a-Ta0.59Zr0.23Al0.14Si0.04O2.23
functional: ML-r²SCAN+rVV10
remark: a learned potential made the glass
elastic modulus: 102 GPa